| formula | symmetry | case | method | remark | result |
|---|---|---|---|---|---|
| amorphous Ge51Ag49 oxide | - | - | ML-r²SCAN+rVV10 | a learned potential made the glass | Young's modulus (Y) 59 GPa |
| SrGa₄O₇(101̄0) | P6₃/m, No. 176 | from the bulk band edges | ML-DFT-HSE06 | - | E_vac − E_VBM 7.5 eV |
| amorphous Al55Si24La21 oxide | - | - | an ML model of a learned potential | - | density 3.6 g/cm³ |
| β-AlGaO₃/β-Ga₁.₇₅In₀.₂₅O₃ heterostructure on a (010) β-AlGaO₃ substrate | - | - | an ML model of a dielectric-dependent hybrid + SOC | this method failed a lab check | ΔE_v (β-AlGaO₃ relative to β-In₀.₂₅Ga₁.₇₅O₃) 0.0 eV |
| In0.125Ga0.875P/Al0.5625Ga0.4375As on GaAs(001) | - | - | ML-HSE06 + SOC | this method failed a lab check | ΔE_v (In₀.₁₂₅Ga₀.₈₇₅P relative to Al₀.₅₆₂₅Ga₀.₄₃₇₅As) 0.0 eV |
| Hf₃Ti₃C₅O | P3̄m1, No. 164 | - | ML-DFT-r2SCAN | - | shear elastic modulus 177 GPa |
| a-As₅₁S₄₉ | - | - | ML-r²SCAN+D3 | a learned potential made the glass | predicted electronic gap not counting tail states 1.9 eV |
| BaSb on amorphous HfO2 with 7 O/nm² between them | - | - | ML-DFT-r2SCAN | a learned potential made the glass; this method failed a lab check | effective metal work function 4.1 eV |